Estimates, from a fitted model

For each compound: ML-estimated fundamental band gap [electron volts]; ML-estimated temperature of fusion [K]; ML-estimated bulk modulus [GPa]; ML-estimated enthalpy of formation [eV per atom]
Be2La3Br8 | 2.52, 1089, 24, -1.91
NaSr2Ta3O10 | 3.92, 1918, 120, -3.14
CsAl0.03I0.97 | 5.63, 880, 12, -1.77
Mg4Ga4Sb6Te9Se10 | 1.04, 932, 30, -0.54
La4InAs0.08Sb0.92S9 | 2.13, 1504, 55, -1.80
Co(ClO3)2 | 4.61, 488, 23, -0.32
monoclinic Pb2YbNbO6 (P2_1/c) | 3.06, 1812, 110, -2.53
KGeSb | 0.67, 848, 29, -0.34
BaBi2O4 | 3.00, 1151, 26, -1.80
Y2Te5O13 | 3.64, 1213, 56, -1.89
In0.92Ga0.08As | 0.48, 1140, 60, -0.29
monoclinic Se0.87S0.13O2 (P2_1/c) | 4.27, 559, 29, -0.91
Cd3SbO4Br | 2.99, 1203, 59, -1.32
RbNb3Te1.7Mo0.3O12 | 3.29, 1288, 71, -2.27
Gd2AlCrO6 | 3.92, 2486, 190, -3.41
CsZnI3 | 4.00, 704, 11, -1.21